Rough figures, taken from calculations and perturbed at random.

Note on the Ca–Ga complex (Ca_Ga–Ga_i) in beta-Ga2O3 (No. 12): binding energy (positive if they attract) (between neutral defects) with approximate HSE06 is about 4.1 eV.
The approximate HSE06 data give the binding energy (positive if they attract) (between neutral defects) for the O–H complex (O_As–H_i) in AlAs as about 3.05 eV.
We consider the GaP/Si(001) heterojunction with Pb replacing an interfacial Si atom (1.69×10¹⁴ cm⁻²), for which the approximate r²SCAN energy relative to the main interface site (in place of Si, in the third atomic layer of Si) is about 0.1 eV.
Approximate r2SCAN with HSE06 band edges | NbB2 deposited on diamond(001) (remark: this method failed its lab check) | hole barrier | 0.89 eV
We consider a PbO/PtSeTe heterobilayer, for which the approximate r2SCAN+rVV10 with HSE06 band edges electron barrier from the lower sheet into the upper is about 1.99 eV.
